Estimated by a model fitted to DFT

{"formula": "hexagonal TaB2 (0001) deposited on orthorhombic BaCO3 (001)", "xc": "ML-r2SCAN+rVV10", "remark": "this method failed a lab check: work of separation", "work of separation [J/m²]": 0.38}
{"formula": "P63/mmc Ta4AlC3(0001) on Fm-3m NbN(100)", "xc": "ML-r2SCAN+rVV10", "work of separation [J/m²]": 3.15}
{"formula": "Ag (001) on a Nb-terminated Nb2AlC (0001) (211 MAX type) substrate", "xc": "ML-r2SCAN+rVV10", "remark": "this method has passed no lab check, and failed one on pairs that react", "work of separation [J/m²]": 3.28}
{"formula": "bcc W (110) deposited on tetragonal ZrSiS (001)", "xc": "ML-r2SCAN+rVV10", "work of separation [J/m²]": 2.25}
{"formula": "Zn(0001) on MoSi2(001) (molybdenum disilicide structure)", "xc": "ML-r2SCAN+rVV10", "remark": "this method has passed no lab check, and failed one on pairs that react", "work of separation [J/m²]": 1.86}
{"formula": "Fm-3m InTe(111) on P-3m1 MgBr2(0001)", "xc": "ML-r2SCAN+rVV10", "remark": "this method failed a lab check: work of separation", "work of separation [J/m²]": 0.2}
{"formula": "Pm-3n Nb3Au(110) on Fd-3m ZrW2(110)", "xc": "ML-r2SCAN+rVV10", "work of separation [J/m²]": 6.05}
{"formula": "Pnnm CrB4(001) on Fdd2 PdF4(010)", "xc": "ML-r2SCAN+rVV10", "remark": "this method failed a lab check: work of separation", "work of separation [J/m²]": 5.62}
{"formula": "Fm-3m NdN(100) on Cmc21 Gd3GaO6(110)", "xc": "ML-r2SCAN+rVV10", "work of separation [J/m²]": 1.39}
{"formula": "orthorhombic ZrSi (001) deposited on orthorhombic Cr3C2 (001)", "xc": "ML-r2SCAN+rVV10", "work of separation [J/m²]": 3.71}
{"formula": "hexagonal AlB2 (0001) deposited on hexagonal MgB2 (0001)", "xc": "ML-r2SCAN+rVV10", "work of separation [J/m²]": 4.93}
{"formula": "Zn(0001) on AlN(10−10) (wurtzite structure)", "xc": "ML-r2SCAN+rVV10", "remark": "this method failed its lab check", "work of separation [J/m²]": 1.5}
{"formula": "B2 YAg (110) deposited on tetragonal TiGa3 (001)", "xc": "ML-r2SCAN+rVV10", "work of separation [J/m²]": 2.51}
{"formula": "cubic HfW2 (111) deposited on cubic ScSe (100)", "xc": "ML-r2SCAN+rVV10", "work of separation [J/m²]": 2.32}
{"formula": "tetragonal NbPd3 (101) deposited on hexagonal Na3Sb (10-10)", "xc": "ML-r2SCAN+rVV10", "remark": "this method failed a lab check: work of separation", "work of separation [J/m²]": 1.55}
{"formula": "MAX-phase Ti2GaN (0001) deposited on hexagonal Hf5Si3 (10-10)", "xc": "ML-r2SCAN+rVV10", "work of separation [J/m²]": 4.6}
{"formula": "R-3 ZnPtF6(01-12) on R3m MoS2(0001)", "xc": "ML-r2SCAN+rVV10", "work of separation [J/m²]": 0.22}
{"formula": "I-43m Pd16S7(110) on Pm-3m CsBr(110)", "xc": "ML-r2SCAN+rVV10", "remark": "this method failed a lab check: work of separation", "work of separation [J/m²]": 0.77}
{"formula": "trigonal Ti2O (10-10) deposited on orthorhombic Ge2ON2 (110)", "xc": "ML-r2SCAN+rVV10", "remark": "this method failed a lab check: work of separation", "work of separation [J/m²]": 4.39}
{"formula": "cubic LaPb3 (100) deposited on cubic LaZn (110)", "xc": "ML-r2SCAN+rVV10", "work of separation [J/m²]": 1.6}
{"formula": "hexagonal PtSn (10-10) deposited on cubic Cu3NbSe4 (110)", "xc": "ML-r2SCAN+rVV10", "remark": "this method failed a lab check: work of separation", "work of separation [J/m²]": 0.96}
{"formula": "tetragonal Ca4Sb2O (001) deposited on cubic InSb (100)", "xc": "ML-r2SCAN+rVV10", "work of separation [J/m²]": 0.71}
{"formula": "Fd-3m HfW2(100) on P63mc Ru7B3(0001)", "xc": "ML-r2SCAN+rVV10", "work of separation [J/m²]": 5.57}
{"formula": "L12 ThRh3 (110) deposited on orthorhombic Ir2Si (100)", "xc": "ML-r2SCAN+rVV10", "work of separation [J/m²]": 4.62}